The standard ML-estimated average atomic volume of MnSb2S4N4F24 is 15.64 Å³. The standard ML-estimated C_12 of Sr2Sc3 is 18.5 GPa. The standard ML-estimated Debye temperature Θ_D of Al0.5In0.5LuPd4 is 209 K. The standard ML-estimated incompressibility of FO is 6.8 GPa. The standard ML-estimated incompressibility of CsCdPSe3 is 17.1 GPa. The standard ML-estimated dielectric constant of scandium sesquiselenide (Sc2Se3) is 21.8. The standard ML-estimated bandgap of CaTiSe3 is 0.26 electron-volts. The standard ML-estimated Hill shear modulus of La4Zr4MoO17 is 83 GPa. The standard ML-estimated total thermal conductivity of Fe3Al2Ge3O12 (#230) is 8.0 W/(m K). The standard ML-estimated Young modulus of MgCoPd is 110 GPa. The standard ML-estimated bandgap of Tl2Pd0.7Co0.3Cl4 is 1.31 electron-volts. The standard ML-estimated c lattice parameter of CeBiCu [#189] is 8.13 ångströms. The standard ML-estimated bandgap of Ir0.03Os0.97O4 is 2.65 electron-volts. The standard ML-estimated lattice constant of HoCr6Sn6 (I4/mmm) is 5.597 Å. The standard ML-estimated bandgap of Eu2.99Sr0.01In2P4 is 0.52 electron-volts. The standard ML-estimated bandgap of K8N2S is 0.78 electron-volts.